ML estimates for possibly hypothetical materials

Calculations on Hg in the Al matrix (T = 600 K) with ML-r2SCAN yield a free energy of segregation to grain boundaries of -0.43 eV.

With ML-r2SCAN, we obtain for Au in the Al matrix (T = 850 K) a free energy of segregation to grain boundaries of -0.43 eV.

Calculations on La in Ru at 700 K with ML-r2SCAN yield a free energy of segregation to grain boundaries of -1.60 eV.

Calculations on Se in the Cu matrix (T = 500 K) with ML-r2SCAN yield a free energy of segregation to grain boundaries of -0.83 eV.

Calculations on Br in Mo at 550 K with ML-r2SCAN yield a free energy of segregation to grain boundaries of -1.76 eV.

Calculations on H in Ti at 700 K with ML-r2SCAN yield a free energy of segregation to grain boundaries of 0.01 eV.

With ML-r2SCAN, we obtain for Pb in the Ti matrix (T = 700 K) a free energy of segregation to grain boundaries of -0.34 eV.

With ML-r2SCAN, we obtain for Ni in the Rh matrix (T = 700 K) a free energy of segregation to grain boundaries of -0.21 eV.

Calculations on Pt in the W matrix (T = 700 K) with ML-r2SCAN yield a free energy of segregation to grain boundaries of -1.73 eV.

Calculations on Sc in the Cu matrix (T = 500 K) with ML-r2SCAN yield a free energy of segregation to grain boundaries of -0.84 eV.

Calculations on Au in Al at 800 K with ML-r2SCAN yield a free energy of segregation to grain boundaries of -0.43 eV.

With ML-r2SCAN, we obtain for Cr in the Ru matrix (T = 900 K) a free energy of segregation to grain boundaries of -0.18 eV.

Calculations on Br in the Au matrix (T = 800 K) with ML-r2SCAN yield a free energy of segregation to grain boundaries of -0.54 eV.

With ML-r2SCAN, we obtain for S in the Cu matrix (T = 400 K) a free energy of segregation to grain boundaries of -1.04 eV.

Calculations on Te in the Cu matrix (T = 600 K) with ML-r2SCAN yield a free energy of segregation to grain boundaries of -0.94 eV.

With ML-r2SCAN, we obtain for Zr in the Ni matrix (T = 850 K) a free energy of segregation to grain boundaries of -1.11 eV.

Calculations on Hg in hcp Co at 550 K with ML-r2SCAN yield a free energy of segregation to grain boundaries of -0.64 eV.

With ML-r2SCAN, we obtain for Se in the Ti matrix (T = 500 K) a free energy of segregation to grain boundaries of -0.60 eV.

Calculations on Sn in Cu at 800 K with ML-r2SCAN yield a free energy of segregation to grain boundaries of -0.60 eV.

With ML-r2SCAN, we obtain for C solute in hcp Co at 650 K a free energy of segregation to grain boundaries of -0.55 eV.

Calculations on Ir in Pd at 850 K with ML-r2SCAN yield a free energy of segregation to grain boundaries of -0.13 eV.

With ML-r2SCAN, we obtain for Sr in the Co matrix (T = 550 K) a free energy of segregation to grain boundaries of -2.00 eV.

Calculations on S in the Pd matrix (T = 600 K) with ML-r2SCAN yield a free energy of segregation to grain boundaries of -1.08 eV.

Calculations on Be in Co at 400 K with ML-r2SCAN yield a free energy of segregation to grain boundaries of -0.34 eV.